Estimated by a model fitted to DFT

ZrO2, Ag in interstitial configuration in the +1 charge state, tetragonal; ML-HSE06; activation energy for migration 1.49 eV